According to ML-r2SCAN+rVV10, PdCoO2 (0001) [R-3m] on a zinc oxide (11-20) [P6_3mc] substrate (remark: this method failed a lab check) has an ideal work of separation (W_sep) of 2.59 J/m2.

At the ML-r2SCAN+rVV10 level, boron nitride (100) [F-43m] on a lanthanum copper oxyselenide (101) [P4/nmm] substrate, coincidence cell 2 (remark: this method failed a lab check) shows an ideal work of separation (W_sep) of 1.64 J/m2.

According to ML-r2SCAN+rVV10, carbon (0001) [P6_3/mmc] on a Sb2TeSe2 (0001) [R3m] substrate (remark: this method failed a lab check) has an ideal work of separation (W_sep) of 0.28 J/m2.

According to ML-r2SCAN+rVV10, R-3m GaGeTe(0001) on F-43m BeSe(110) (remark: this method failed a lab check) has an ideal work of separation (W_sep) of 0.20 J/m2.